# Estimates from a network trained on simulations for known or invented materials (not first-principles results)

## SnCdRhTi (space group I-4m2, no. 119)
ML-DFT-r2SCAN results
Fermi-level density of states: 0.417 per eV per atom

## Al2Ni2La (space group P4/nmm, no. 129)
ML-DFT-r2SCAN results
Fermi-level density of states: 0.79 per eV per atom

## Ti4Fe3TlO12 (space group I222, no. 23)
ML-DFT-r2SCAN results
Fermi-level density of states: 0.169 per eV per atom

## Li6Mo2Ta (space group P6/mmm, no. 191)
ML-DFT-r2SCAN results
Fermi-level density of states: 0.373 per eV per atom

## PtPd6Sr3B2 (space group R-3m, no. 166)
ML-DFT-r2SCAN results
Fermi-level density of states: 0.183 per eV per atom

## Co2Sb15AsO7 (space group R-3m)
ML-r2SCAN+rVV10 results
Fermi-level density of states: 0.152 per eV per atom

## BiBa2GeTe5 (space group Cmc21, no. 36)
ML-r2SCAN+rVV10 results
Fermi-level density of states: 0.115 per eV per atom

## AlZn5Mn2 (space group Pbam, no. 55)
ML-DFT-r2SCAN results
Fermi-level density of states: 0.322 per eV per atom

## AuGaBa3 (space group C2/m, no. 12)
ML-DFT-r2SCAN results
Fermi-level density of states: 0.78 per eV per atom

## CaCuLiGa2 (space group I-4m2)
ML-DFT-r2SCAN results
Fermi-level density of states: 0.477 per eV per atom

## Yb5Si3O12S (space group P63/m, no. 176)
ML-DFT-r2SCAN results
Fermi-level density of states: 0.86 per eV per atom

## Ag2Ca2Ge (space group C2/m, no. 12)
ML-DFT-r2SCAN results
Fermi-level density of states: 0.435 per eV per atom

## Sn2CaBaSb4 (space group P4/mcc, no. 124)
ML-DFT-r2SCAN results
Fermi-level density of states: 0.211 per eV per atom

## GaSrAs (space group Pnma, no. 62)
ML-DFT-r2SCAN results
Fermi-level density of states: 0.0553 per eV per atom

## FeNi9Au2 (space group P4/mmm)
ML-DFT-r2SCAN results
Fermi-level density of states: 0.83 per eV per atom

## InGa3Sc4 (space group R-3m, no. 166)
ML-DFT-r2SCAN results
Fermi-level density of states: 0.460 per eV per atom

## Sn6AsTe4 (space group Cmcm)
ML-r2SCAN+rVV10 results
Fermi-level density of states: 0.319 per eV per atom

## ZnMo5Ta6 (space group Immm, no. 71)
ML-DFT-r2SCAN results
Fermi-level density of states: 0.591 per eV per atom

## Sb5Se5Po2 (space group C2/m, no. 12)
ML-r2SCAN+rVV10 results
Fermi-level density of states: 0.266 per eV per atom

## Pd9Bi6Sr2Ba (space group P63/mmc, no. 194)
ML-DFT-r2SCAN results
Fermi-level density of states: 0.459 per eV per atom

## Ni3Co4GaNb4 (space group Cmmm, no. 65)
ML-DFT-r2SCAN results
Fermi-level density of states: 0.590 per eV per atom

## RuFeNb4 (space group P4/mmm, no. 123)
ML-DFT-r2SCAN results
Fermi-level density of states: 0.594 per eV per atom

## Pt3LaAs (space group P4/nmm, no. 129)
ML-DFT-r2SCAN results
Fermi-level density of states: 0.401 per eV per atom

## La6BaSe8 (space group Pmm2, no. 25)
ML-r2SCAN+rVV10 results
Fermi-level density of states: 0.402 per eV per atom

## Ta5Zn5PtAu5 (space group P-4m2)
ML-DFT-r2SCAN results
Fermi-level density of states: 0.428 per eV per atom

## Ni4GaMg3Sb4As (space group Amm2, no. 38)
ML-DFT-r2SCAN results
Fermi-level density of states: 0.385 per eV per atom

## Sr8PdAl2 (space group C2/m)
ML-DFT-r2SCAN results
Fermi-level density of states: 0.72 per eV per atom

## LiMnIrSb (space group P-31m)
ML-DFT-r2SCAN results
Fermi-level density of states: 0.279 per eV per atom

## BiNi2BaSb (space group P21/m, no. 11)
ML-DFT-r2SCAN results
Fermi-level density of states: 0.640 per eV per atom

## SmMn3Sb2Ir9Pd (space group P-3c1)
ML-DFT-r2SCAN results
Fermi-level density of states: 0.557 per eV per atom

## SnAlZr6 (space group R-3, no. 148)
ML-DFT-r2SCAN results
Fermi-level density of states: 0.88 per eV per atom

## Sc2SiZn (space group Fm-3m, no. 225)
ML-DFT-r2SCAN results
Fermi-level density of states: 0.531 per eV per atom